# Approximate values from a learned model for known or invented materials

According to ML-r²SCAN, the tetragonal Al4As5In(100) surface (space group I-4, No. 82) has an IP of 5.5 eV.